Properties predicted by machine learning for known or invented materials.

When CoSb2Se4 (C2/m) is calculated with ML-TASK, the estimated bandgap is 0.7 eV.